# Machine-learning estimates for real and hypothetical materials

ML-r2SCAN gives Cu2ZnSiS4 in Pmn21 (at 300 K) an isotopically pure lattice thermal conductivity of 7.2 W/(m K).
ML-r2SCAN predicts that the (100) surface of CsPTeO5 in P-1 (from the bulk band edges) has an ionization potential of 5.86 eV.
ML-r2SCAN+rVV10 predicts that C$_{11}$H$_{24}$Ti$_2$O$_4$ in P1 has a mean electron effective mass of 27.1 electron masses.
ML-r2SCAN+D3 gives a-Ga$_{12}$Te$_{13}$Se$_{75}$ (at.%) (remark: a learned potential made the glass) a formation energy of -0.10 eV/atom.